Surrogate-model predictions

monoclinic HfO2 (P21/c), K on Hf's site next to S on O's site by ML-estimated hybrid DFT (HSE06) (remark: shallow levels aren't counted) -> transition level above valence band (+1/-1) 2.5 eV
sapphire (Al<sub>2</sub>O<sub>3</sub>), S–Hf defect pair (S<sub>O</sub>–Hf<sub>Al</sub>) by estimated hybrid DFT (HSE06) (remark: shallow levels aren't counted) -> transition level above valence band (0/-1) 7.05 eV